* PtPb4/zinc sulfide (110) interface: ML-r2SCAN with HSE06 band edges (remark: this method failed a lab check) n-SBH 1.52 eV
* Ca2SrMn2Al7 in R-3m: ML-r²SCAN bulk modulus B 63 GPa